Properties predicted by machine learning for possibly hypothetical materials.

In0.625Ga0.375As0.9375P0.0625/Zn0.75Cd0.25S0.5Te0.5 on InP(001)
functional: ML-HSE06 + SOC
remark: this method failed a lab check
conduction-band offset (Zn₀.₇₅Cd₀.₂₅S₀.₅Te₀.₅ minus In₀.₆₂₅Ga₀.₃₇₅As₀.₉₃₇₅P₀.₀₆₂₅): 0.81 eV

Al₀.₃₇₅Ga₀.₆₂₅As₀.₉₃₇₅P₀.₀₆₂₅/Al₀.₁₈₇₅Ga₀.₈₁₂₅As interface on Ge(110)
functional: ML-HSE06 + SOC
remark: this method failed a lab check
conduction-band offset (Al₀.₁₈₇₅Ga₀.₈₁₂₅As minus Al₀.₃₇₅Ga₀.₆₂₅As₀.₉₃₇₅P₀.₀₆₂₅): -0.19 eV